Machine-learning estimates, not calculations

With ML-r2SCAN+rVV10, we obtain for the orthorhombic hafnium monosilicide (001)/fcc lead (100) interface an interface separation energy of 1.47 J/m².
With ML-r2SCAN+rVV10, we obtain for Ba(110) on NbO(110) (niobium monoxide structure) (remark: this method has passed no lab check, and failed one on pairs that react) a work of interfacial separation per unit area of 1.82 J/m².
With ML-r2SCAN+rVV10, we obtain for Ba(110) on TiSi2(001) (C49 structure) (remark: this method has passed no lab check, and failed one on pairs that react) a work of interfacial separation per unit area of 1.55 J/m².
With ML-r2SCAN+rVV10, we obtain for the orthorhombic copper germanium telluride (010)/rhombohedral Bi₄Se₃ (0001) interface an interface separation energy of 0.31 J/m².
Calculations on the monoclinic Pt₃Si (101̄)/orthorhombic Bi₂TeO₅ (100) interface with ML-r2SCAN+rVV10 (remark: this method failed a lab check: work of separation) yield an interface separation energy of 0.88 J/m².
With ML-r2SCAN+rVV10, we obtain for the hexagonal rhenium (0001)/CsCl-type thorium monotelluride (110) interface an interface separation energy of 2.79 J/m².
With ML-r2SCAN+rVV10, we obtain for the hexagonal technetium (0001)/cubic germanium (100) interface (remark: this method failed a lab check: work of separation) an interface separation energy of 2.78 J/m².
Calculations on the hexagonal niobium gallium carbide (0001)/hexagonal zirconium (0001) interface with ML-r2SCAN+rVV10 yield an interface separation energy of 4.39 J/m².
With ML-r2SCAN+rVV10, we obtain for the hexagonal SrAg₅ (0001)/tetragonal tantalum tetratelluride (100) interface an interface separation energy of 1.16 J/m².
Calculations on Pm-3m ScPd3(110) on P4/mmm FePd(001) with ML-r2SCAN+rVV10 yield an interface separation energy of 4.21 J/m².
With ML-r2SCAN+rVV10, we obtain for the hexagonal magnesium (0001)/hexagonal gallium nitride (0001)A interface (remark: this method failed a lab check: work of separation) an interface separation energy of 2.67 J/m².
With ML-r2SCAN+rVV10, we obtain for P21/m Nb2Se3(10-1) on Fm-3m CeO2(111) (remark: this method failed a lab check: work of separation) an interface separation energy of 0.64 J/m².
With ML-r2SCAN+rVV10, we obtain for the pyrite-type palladium diantimonide (111)/cubic LaRh₂ (111) interface an interface separation energy of 3.01 J/m².
With ML-r2SCAN+rVV10, we obtain for the α-MoGe₂ (101)/bcc sodium (110) interface an interface separation energy of 1.42 J/m².
With ML-r2SCAN+rVV10, we obtain for the cubic iridium (110)/trigonal thulium oxysulfide (0001) interface (remark: this method failed a lab check: work of separation) an interface separation energy of 2.06 J/m².
Calculations on the cubic iridium (110)/cubic Laves phase PrPt₂ (100) interface with ML-r2SCAN+rVV10 yield an interface separation energy of 4.48 J/m².
Calculations on the hexagonal niobium nitride (101̄2)/hexagonal copper aluminum oxide (101̄0) interface with ML-r2SCAN+rVV10 (remark: this method failed a lab check: work of separation) yield an interface separation energy of 2.31 J/m².
Calculations on P212121 BeO2H2(001) on P42/mnm MgH2(100) with ML-r2SCAN+rVV10 yield an interface separation energy of 1.09 J/m².
Calculations on the tetragonal titanium diantimonide (110)/trigonal silica (011̄1) interface with ML-r2SCAN+rVV10 (remark: this method failed a lab check: work of separation) yield an interface separation energy of 1.29 J/m².
Calculations on Pm-3m FeRh(110) on Fm-3m CdF2(111) with ML-r2SCAN+rVV10 (remark: this method failed a lab check: work of separation) yield an interface separation energy of 1.24 J/m².
With ML-r2SCAN+rVV10, we obtain for the cubic Ba₃SnO (110)/monoclinic Pt₃Si (101̄) interface an interface separation energy of 2.24 J/m².
Calculations on the orthorhombic Nb₃B₄ (001)/orthorhombic distrontium germanide (001) interface with ML-r2SCAN+rVV10 (remark: this method failed a lab check: work of separation) yield an interface separation energy of 1.87 J/m².
With ML-r2SCAN+rVV10, we obtain for P6/mmm NbB2(10-11) on I4/mcm Ta2Si(211) an interface separation energy of 3.85 J/m².
Calculations on Pt(001) on V2C(110) (ζ-Fe2N structure) with ML-r2SCAN+rVV10 (remark: this method has passed no lab check, and failed one on pairs that react) yield a work of interfacial separation per unit area of 5.3 J/m².
Calculations on Pm-3m TbHg(110) on Pnma Fe3C(010) with ML-r2SCAN+rVV10 yield an interface separation energy of 3.16 J/m².
With ML-r2SCAN+rVV10, we obtain for the tetragonal yttrium disilicide (001)/tetragonal tin (100) interface an interface separation energy of 1.13 J/m².
With ML-r2SCAN+rVV10, we obtain for the fcc rhodium (110)/cubic ScPt (111) interface an interface separation energy of 4.34 J/m².
Calculations on the cubic Mg₃NF₃ (100)/L-Mg₂NF (001) interface with ML-r2SCAN+rVV10 yield an interface separation energy of 2.02 J/m².
Calculations on the B2 TbMg (110)/hexagonal zinc oxide (112̄0) interface with ML-r2SCAN+rVV10 (remark: this method failed a lab check: work of separation) yield an interface separation energy of 2.69 J/m².
With ML-r2SCAN+rVV10, we obtain for the CsCl-type thorium monotelluride (110)/C15 HfMo₂ (110) interface an interface separation energy of 3 J/m².
With ML-r2SCAN+rVV10, we obtain for the bcc vanadium (111)/orthorhombic palladium monosilicide (011) interface an interface separation energy of 4.7 J/m².
Calculations on the tetragonal BaNb₄O₆ (001)/cubic potassium zinc fluoride (100) interface with ML-r2SCAN+rVV10 (remark: this method failed a lab check: work of separation) yield an interface separation energy of 2.15 J/m².